Machine-learning estimates, not calculations

crystal  functional  remark  work of separation [J/m²]
P6322 Ni3N(10-11) on C2/m Sr2Ru3O10(100)  ML-predicted r²SCAN+rVV10  -  2.43
P42/mnm Ti2N(210) on R-3m PdCoO2(01-12)  ML-predicted r²SCAN+rVV10  -  3.89
Cmcm Hf3AlN(001) on Fm-3m Al(110)  ML-predicted r²SCAN+rVV10  -  2.75
R-3m Al4C3(0001) on P-3m1 Ba3MgNb2O9(0001)  ML-predicted r²SCAN+rVV10  -  1.19
tetragonal MnPt (110) on tetragonal CdSiAs2 (110)  ML-predicted r²SCAN+rVV10  this method failed a lab check: work of separation  2.05
P63/mmc PtSn(10-11) on Cmc21 Ag2GeS3(100)  ML-predicted r²SCAN+rVV10  this method failed a lab check: work of separation  1.11
hexagonal Re (0001) on cubic NaCl (100)  ML-predicted r²SCAN+rVV10  this method failed a lab check: work of separation  0.37
orthorhombic Na2S5 (110) on orthorhombic LaYO3 (100)  ML-predicted r²SCAN+rVV10  -  0.75
cubic NbRuSb (110) on orthorhombic ThSe2 (101)  ML-predicted r²SCAN+rVV10  -  1.33
cubic ZrIr3 (111) on rhombohedral PdCoO2 (0001)  ML-predicted r²SCAN+rVV10  -  5.43
I4/mcm Cr5B3(101) on Fm-3m Ir(100)  ML-predicted r²SCAN+rVV10  -  6.29
trigonal Ta2C (01-11) on hexagonal LiO (10-10)  ML-predicted r²SCAN+rVV10  this method failed a lab check: work of separation  4.83
hexagonal SrPd5 (0001) on orthorhombic W2C (010)  ML-predicted r²SCAN+rVV10  -  4.51
orthorhombic NiSi (001) on orthorhombic Na2PtO2 (011)  ML-predicted r²SCAN+rVV10  this method failed a lab check: work of separation  0.92
Fm-3m CsH(100) on R-3m BaGeF6(10-10)  ML-predicted r²SCAN+rVV10  -  0.41
Pm-3m PbTiO3(100) on P63/mmc WSe2(0001)  ML-predicted r²SCAN+rVV10  -  0.53
P6/mmm TaB2(10-11) on Cmcm Zr3AlN(001)  ML-predicted r²SCAN+rVV10  -  3.35
orthorhombic NbB (111) on trigonal CaMg2Bi2 (10-11)  ML-predicted r²SCAN+rVV10  this method failed a lab check: work of separation  1.69
cubic Ni (110) on tetragonal CuGaS2 (110)  ML-predicted r²SCAN+rVV10  this method failed a lab check: work of separation  2.25
orthorhombic ZnO2H2 (001) on cubic ZrO2 (110)  ML-predicted r²SCAN+rVV10  -  1.71
I4/mcm Mo5Ge3(100) on P6/mmm YCu5(10-10)  ML-predicted r²SCAN+rVV10  -  2.4
orthorhombic LaOS (111) on orthorhombic PbBr2 (001)  ML-predicted r²SCAN+rVV10  -  0.5
Fm-3m Ir(100) on R32 Ni3S2(10-11)  ML-predicted r²SCAN+rVV10  -  3.14
Sn (100)/CaMoO4 (112) interface  ML-predicted r²SCAN+rVV10  this method failed a lab check: a work of adhesion's change between two substrates  0.4